# A fitted model's guesses for materials that may not exist

YDS (P2_1/c), Y-site Sr | ML-HSE06 (remark: further charges may be stable) | donor ionization energy (+/0) 6.47 eV
Bi3 O7 Sb1 (P-1), Sb-site W | ML-DD-RSH-CAM (remark: further charges may be stable) | donor ionization energy (+/0) 1.23 eV